# Learned estimates of DFT results for possibly hypothetical materials (not calculations)

We ran ML-r2SCAN+U on Ba2LaAsO6 (space group R3) and found that its conduction-band effective mass is 0.67 mₑ.
We ran ML-DFT (r2SCAN) on Na2S2O7 (space group C2/c) and found that its conduction-band effective mass is 0.58 mₑ.
We ran ML-DFT (r2SCAN) on LiBiCl4 (space group I41/a) and found that its conduction-band effective mass is 1.63 mₑ.
We ran ML-r2SCAN+rVV10 on PH2CSeN3 (space group Pm) and found that its conduction-band effective mass is 1.73 mₑ.
We ran ML-r2SCAN+rVV10 on Sr4LiAc4Ag3Se12 (space group P21/m) and found that its conduction-band effective mass is 0.57 mₑ.
When ScInS2 (space group R-3m) is calculated with ML-r2SCAN+rVV10, the conduction-band effective mass is 0.78 mₑ.
When Ba2AlO3F (space group P21/c) is calculated with ML-DFT (r2SCAN), the conduction-band effective mass is 0.52 mₑ.
We ran ML-r2SCAN+rVV10 on La4ScGaAsN5 (space group P21) and found that its conduction-band effective mass is 0.88 mₑ.